{"formula": "CaGeTe2", "sg": "Pm", "xc": "ML-r2SCAN+rVV10", "vib. free energy (50 K) [meV per atom]": 20}
{"formula": "Zr2InSn", "sg": "Amm2", "xc": "ML-r2SCAN", "lowest volume plasmon energy Ep [eV]": 15}
{"formula": "InBi contact to Si(001), with segregated Ag", "xc": "ML-r2SCAN with HSE06 band edges", "remark": "this method failed a lab check", "p-type Schottky barrier height [eV]": 0.5}
{"formula": "SrTi6Ga2W3", "sg": "P6/mmm", "xc": "ML-r2SCAN", "constant-volume specific heat capacity at 298 K [J g⁻¹ K⁻¹]": 0.26}
{"formula": "W3MoMn8", "sg": "P3m1", "xc": "ML-r2SCAN", "−Re(ε)/Im(ε) at a wavelength of 633 nm": 0.0}
{"formula": "Lu5O3B", "sg": "P63/mcm", "xc": "ML-r2SCAN", "absorptive part of the interband relative permittivity at 0.75 eV": 25}
{"formula": "perovskite TlMnF3", "xc": "ML-r2SCAN+U", "μ0M [T]": 0.00}
{"formula": "C13H13F2IN2", "sg": "P-1", "xc": "ML-r2SCAN+rVV10 shifted to the HSE06 gap", "estimated optical absorption onset relative to Eg [eV]": 0.06}
{"formula": "Sb3Rh2Zn8", "sg": "Cmmm", "xc": "ML-r2SCAN", "CIE 1976 lightness": 78}
{"formula": "Zr3ScTaP2Pd2", "sg": "I4/mmm", "xc": "ML-r2SCAN", "single-crystal elastic constant C66 [GPa]": 93}
{"formula": "KRb3AcB3N20O8", "sg": "P21/c", "xc": "ML-HSE06", "birefringence δ": 0.12}
{"formula": "TaZn6Pd3Au9", "sg": "Cmmm", "xc": "ML-r2SCAN", "universal anisotropy index (5G_V/GR + KV/KR − 6)": 1.6}